Estimates, from a fitted model

Columns: ML-estimated bandgap [electron volts]; ML-estimated formation enthalpy [eV per atom]
Bi1.4Pr0.6S3 is 1.0 -0.9
KScTe2 is 1.7 -1.4
SmH5O4 is 5.9 -1.8
Sc3InW0.8Mo0.2O9 is 3.6 -3.0
YbSr3KTe3S2 is 1.9 -1.9
GdCoO3 is 1.3 -2.6
Mg2EuSbO6 is 3.0 -2.8
CdClS2Tb is 2.7 -1.7
CeAl2Ge4Ir4 is 0.30 -0.73
K2In3Cu0.8Ag0.2Se6 is 1.6 -0.9
Bi5BrO10 is 2.8 -0.9
Tl2InGa0.2Bi0.8Te4 is 0.54 -0.33
Ti2Lu2S2O5 is 1.8 -3.1
YCa2SbO6 is 4.2 -3.0
Ga0.3Ir0.7S is 1.4 -0.57
Zn0.9Co0.1S is 3.1 -1.0
Ba0.9Sr0.1H4O3 is 5.8 -1.6
As3P3O is 1.2 -0.30
TlAs5PbS9 is 1.7 -0.26
Eu2NiH4S2O12 is 3.0 -2.0
SbCd0.1Zn0.9 (Pbca) is 0.57 -0.08
B0.93O0.92S0.08 is 5.4 -2.1
Fe0.99Zn0.01N2C2S2 is 3.2 0.09
FeBaSO is 1.2 -1.9